Estimated by a model fitted to DFT

- ferroelectric orthorhombic HfO2, In_Hf–Sr_Hf center: ML-estimated HSE06 hybrid DFT E_bind (positive = bound) for In_Hf (q = 0) + Sr_Hf (q = +1) → (In_Hf-Sr_Hf) (q = +1) 0.52 eV